{"formula": "Sc2BiTe", "sg": "#166", "xc": "ML-r2SCAN meta-GGA", "phonon-limited resistivity at 300 K [μΩ cm]": 31.6}
{"formula": "W2N", "sg": "#55", "xc": "ML-r2SCAN meta-GGA", "phonon-limited resistivity at 300 K [μΩ cm]": 27.4}
{"formula": "Ba3Ge5Si", "sg": "Cmcm", "xc": "ML-GGA-PBEsol", "phonon-limited resistivity at 300 K [μΩ cm]": 105}
{"formula": "Ta3Ru5B2", "sg": "#127", "xc": "ML-GGA-PBEsol", "phonon-limited resistivity at 300 K [μΩ cm]": 62}
{"formula": "W31N48", "sg": "#10", "xc": "ML-GGA-PBEsol", "phonon-limited resistivity at 300 K [μΩ cm]": 66}
{"formula": "Y12Mn7CrSb4", "sg": "#121", "xc": "ML-r2SCAN meta-GGA", "phonon-limited resistivity at 300 K [μΩ cm]": 184}
{"formula": "Y3ThSb2OsC", "sg": "#164", "xc": "ML-r2SCAN meta-GGA", "phonon-limited resistivity at 300 K [μΩ cm]": 76}
{"formula": "HfTi2N", "sg": "#189", "xc": "ML-r2SCAN meta-GGA", "phonon-limited resistivity at 300 K [μΩ cm]": 38.5}
{"formula": "ZrCuSi", "sg": "#62", "xc": "ML-r2SCAN meta-GGA", "phonon-limited resistivity at 300 K [μΩ cm]": 32.6}
{"formula": "YMnCoSiNi2", "sg": "#62", "xc": "ML-GGA-PBEsol", "phonon-limited resistivity at 300 K [μΩ cm]": 44.6}
{"formula": "CaLaMg3Zn6", "sg": "#82", "xc": "ML-r2SCAN meta-GGA", "phonon-limited resistivity at 300 K [μΩ cm]": 33.9}
{"formula": "HfFe3Co9Si14Pt7", "sg": "#146", "xc": "ML-GGA-PBEsol", "phonon-limited resistivity at 300 K [μΩ cm]": 54}
{"formula": "ScHfAlSi2", "sg": "#58", "xc": "ML-GGA-PBEsol", "phonon-limited resistivity at 300 K [μΩ cm]": 22.6}
{"formula": "La3In3Fe9Ir", "sg": "R3m", "xc": "ML-r2SCAN meta-GGA", "phonon-limited resistivity at 300 K [μΩ cm]": 122}
{"formula": "SnPd2In", "sg": "#139", "xc": "ML-r2SCAN meta-GGA", "phonon-limited resistivity at 300 K [μΩ cm]": 13.3}
{"formula": "NbRu2", "sg": "I4/mmm", "xc": "ML-GGA-PBEsol", "phonon-limited resistivity at 300 K [μΩ cm]": 19.9}
{"formula": "Ce2VNiP4Pt11W", "sg": "#25", "xc": "ML-r2SCAN meta-GGA", "phonon-limited resistivity at 300 K [μΩ cm]": 87}
{"formula": "MgRhSn", "sg": "#216", "xc": "ML-r2SCAN meta-GGA", "phonon-limited resistivity at 300 K [μΩ cm]": 11.3}
{"formula": "Y4ThSn5", "sg": "I4/m", "xc": "ML-r2SCAN meta-GGA", "phonon-limited resistivity at 300 K [μΩ cm]": 45.9}
{"formula": "Zr4GeSb", "sg": "#124", "xc": "ML-r2SCAN meta-GGA", "phonon-limited resistivity at 300 K [μΩ cm]": 29.2}
{"formula": "RuOsPd3", "sg": "#107", "xc": "ML-PBEsol+SOC", "phonon-limited resistivity at 300 K [μΩ cm]": 16.7}
{"formula": "Al3Ge", "sg": "#225", "xc": "ML-GGA-PBEsol", "phonon-limited resistivity at 300 K [μΩ cm]": 6.3}
{"formula": "ThAu2Ge2", "sg": "#25", "xc": "ML-PBEsol+SOC", "phonon-limited resistivity at 300 K [μΩ cm]": 64}
{"formula": "Hf4SiC3", "sg": "#194", "xc": "ML-r2SCAN meta-GGA", "phonon-limited resistivity at 300 K [μΩ cm]": 22.5}
{"formula": "Nd3Mn3CrRe2B18", "sg": "#166", "xc": "ML-r2SCAN meta-GGA", "phonon-limited resistivity at 300 K [μΩ cm]": 50}
{"formula": "Zr4BN", "sg": "Imma", "xc": "ML-r2SCAN meta-GGA", "phonon-limited resistivity at 300 K [μΩ cm]": 35.8}
{"formula": "CaAuGa3", "sg": "#63", "xc": "ML-r2SCAN meta-GGA", "phonon-limited resistivity at 300 K [μΩ cm]": 17.7}
{"formula": "CaHfAu2", "sg": "#123", "xc": "ML-r2SCAN meta-GGA", "phonon-limited resistivity at 300 K [μΩ cm]": 28.7}
{"formula": "MnSiGe", "sg": "P4/nmm", "xc": "ML-GGA-PBEsol", "phonon-limited resistivity at 300 K [μΩ cm]": 50}
{"formula": "Zn3In", "sg": "#63", "xc": "ML-GGA-PBEsol", "phonon-limited resistivity at 300 K [μΩ cm]": 8.7}
{"formula": "V3Fe3Ni4AgPd8", "sg": "#160", "xc": "ML-GGA-PBEsol", "phonon-limited resistivity at 300 K [μΩ cm]": 31.6}
{"formula": "CoPtTe4", "sg": "C2/m", "xc": "ML-r2SCAN meta-GGA", "phonon-limited resistivity at 300 K [μΩ cm]": 28.0}